| crystal | functional | remark | effective work function (EWF) [eV] |
|---|---|---|---|
| HfSiO4/Pt3Au interface, with 2 O/nm² at the interface | ML-r2SCAN | a learned potential made the glass; this method failed a lab check | 5.9 |